RbHgGaF₆ (space group P312, trigonal)
functional: ML-DFT (r2SCAN)
m_h: 18 m₀

Bi₄P₂Se₃ (space group P3̄m1, trigonal)
functional: ML-r2SCAN+rVV10
m_h: 0.32 m₀

lanthanum chloromolybdate (space group P6₂22, hexagonal)
functional: ML-DFT (r2SCAN)
m_h: 2.2 m₀

KRbMg2Rh2F12 (space group C2)
functional: ML-DFT (r2SCAN)
m_h: 26 m₀

KLaGeSeS3 (space group P-1)
functional: ML-r2SCAN+rVV10
m_h: 1.2 m₀

GdV₂SbO₈ (space group P4̄3m, cubic)
functional: ML-DFT (r2SCAN)
m_h: 5 m₀

beta-sodium monouranate (space group Pbca, orthorhombic)
functional: ML-DFT (r2SCAN)
m_h: 4 m₀

Li₃AlHo₂S₆ (space group C2/m, monoclinic)
functional: ML-DFT (r2SCAN)
m_h: 0.9 m₀

Sr₂Al₃BF₁₆ (space group I4/mmm, tetragonal)
functional: ML-DFT (r2SCAN)
m_h: 13 m₀

Li4Ca3Ge2N6 (space group C2/m)
functional: ML-DFT (r2SCAN)
m_h: 1.2 m₀

CrInGa₂Te₄S₂ (space group C2/c, monoclinic)
functional: ML-DFT (r2SCAN)
m_h: 0.6 m₀

Cs₂Zn₃O₄ (space group C2/c, monoclinic)
functional: ML-DFT (r2SCAN)
m_h: 2.7 m₀

K₃Sr₂NpS₆ (space group P4₂22, tetragonal)
functional: ML-r2SCAN+rVV10
m_h: 11 m₀

CdScSbSe₃ (space group Cmcm, orthorhombic)
functional: ML-r2SCAN+rVV10
m_h: 0.4 m₀

cesium hexafluororhenate(IV) (space group P3̄m1, trigonal)
functional: ML-DFT (r2SCAN)
m_h: 46 m₀

RbPbVS₄ (space group P2₁/m, monoclinic)
functional: ML-r2SCAN+rVV10
m_h: 1.5 m₀

Mg6Cd5As6P8 (space group Pmna)
functional: ML-r2SCAN+rVV10
m_h: 0.6 m₀

ordered Ba₀.₅Ca₀.₅MgCl₄ (space group P31m, trigonal)
functional: ML-r2SCAN+rVV10
m_h: 4 m₀

Sr₂Cd₂Ni₄WO₁₄ (space group P2₁, monoclinic)
functional: ML-r2SCAN+U
m_h: 6 m₀

CsRb₂ReO₄ (space group I4̄, tetragonal)
functional: ML-DFT (r2SCAN)
m_h: 9 m₀

Sr₃Zn₂As₄ (space group P2₁/c, monoclinic)
functional: ML-r2SCAN+rVV10
m_h: 0.5 m₀

SnSr₂Br₆ (space group C2/m, monoclinic)
functional: ML-r2SCAN+U+rVV10
m_h: 1.7 m₀

NiHCO₃ (space group P2₁/c, monoclinic)
functional: ML-r2SCAN+U+rVV10
m_h: 6 m₀

Na2ZnSiF8 (space group P-1)
functional: ML-DFT (r2SCAN)
m_h: 9 m₀